Estimated by a model fitted to DFT

1. LaPt₂(110) [Fd3̄m]/erbium arsenide (100) [Fm3̄m] junction: ML-estimated r2SCAN+rVV10 work of separation 2 J/m²
2. nickel(001)–strontium stannate (001) interface: ML-estimated r2SCAN+rVV10 (remark: this method failed a lab check: a work of adhesion's change between two substrates) work of separation 2.3 J/m²
3. platinum(111)–Sr-terminated strontium molybdate(IV) (001) interface: ML-estimated r2SCAN+rVV10 (remark: this method has passed no lab check, and failed one on pairs that react) work of separation 1.99 J/m²
4. TaRu(101) [P4/mmm]/bismuth(0001) [R3̄m] junction: ML-estimated r2SCAN+rVV10 work of separation 1.82 J/m²
5. P63/mmc Mo2GaC(0001) on P4/nmm BiOF(001): ML-estimated r2SCAN+rVV10 (remark: this method failed a lab check: work of separation) work of separation 1.27 J/m²
6. Amm2 KNbO3(100) on P-42m AgIn5Se8(001): ML-estimated r2SCAN+rVV10 work of separation 0.38 J/m²
7. silver(001)–nickel germanide (111) interface: ML-estimated r2SCAN+rVV10 (remark: this method has passed no lab check, and failed one on pairs that react) work of separation 1.95 J/m²
8. Pm-3m Sc3InN(100) on Fm-3m ZrC(100): ML-estimated r2SCAN+rVV10 work of separation 2.26 J/m²